A fitted model's guesses (not calculations)

We ran ML-r2SCAN on amorphous Ni54Al40La6 oxynitride with 6% N (remark: a learned potential made the glass) and found that its ΔEf is -2.48 eV per atom.
We ran ML-r2SCAN on a-Si0.7Mg0.3O1.074N0.418 (remark: a learned potential made the glass) and found that its ΔEf is -2.34 eV per atom.
When amorphous Si80La10Ti10 oxynitride with 18% N is calculated with ML-r2SCAN (remark: a learned potential made the glass), the ΔEf is -2.63 eV per atom.
We ran ML-r2SCAN on a-Si0.53Mg0.47O0.931N0.399 (remark: a learned potential made the glass) and found that its ΔEf is -2.33 eV per atom.
We ran ML-r2SCAN+D3 on a-Te22S78 (remark: a learned potential made the glass) and found that its ΔEf is 0.08 eV per atom.
We ran ML-r2SCAN on amorphous Si85Y10Ta5 oxynitride with 20% N (remark: a learned potential made the glass) and found that its ΔEf is -2.55 eV per atom.
When a-Ta0.71Si0.29O1.655N0.467 is calculated with ML-r2SCAN (remark: a learned potential made the glass), the ΔEf is -2.44 eV per atom.
We ran ML-r2SCAN+D3 on a-Ga9As15S76 (remark: a learned potential made the glass) and found that its ΔEf is -0.11 eV per atom.
We ran ML-r2SCAN+D3 on a-As17S83 (remark: a learned potential made the glass) and found that its ΔEf is 0.02 eV per atom.
We ran ML-r2SCAN on amorphous Al44Si37La19 oxide (remark: a learned potential made the glass) and found that its ΔEf is -3.18 eV per atom.
We ran ML-r2SCAN on amorphous Si83Ta17 oxide (remark: a learned potential made the glass) and found that its ΔEf is -2.93 eV per atom.
We ran ML-r2SCAN on a-Si0.52Al0.48O1.071N0.459 (remark: a learned potential made the glass) and found that its ΔEf is -2.37 eV per atom.